Estimated by a model fitted to DFT

- diamond cubic elemental silicon, interstitial O adjacent to interstitial vanadium: estimated HSE06 binding energy E$_b$ for O$_\text{i}$[0] + vanadium$_\text{i}$[0] ⇌ (O$_\text{i}$-vanadium$_\text{i}$)[0] (energy cost of separating the pair) 0.66 eV
- C-type yttrium sesquioxide, Nb incorporated on the Y sublattice adjacent to interstitial K: estimated HSE06 binding energy E$_b$ for Nb$_\text{Y}$[+2] + K$_\text{i}$[+1] ⇌ (Nb$_\text{Y}$-K$_\text{i}$)[+3] (energy cost of separating the pair) -0.21 eV
- C (space group Fd-3m), Ni migration by the vacancy mechanism, diamond-cubic, on C's site, paired with a vacancy of C, charge 0: estimated r²SCAN migration barrier 6.67 eV
- ordered Hf$_{0.5}$Zr$_{0.5}$O$_2$ (space group Pc), Ta incorporated on the Hf sublattice adjacent to W incorporated on the Zr sublattice, an ordered alloy: surrogate HSE06 (remark: shallow levels aren't counted) trap level E$_t$ − E$_v$ (−3/−4) 5.37 eV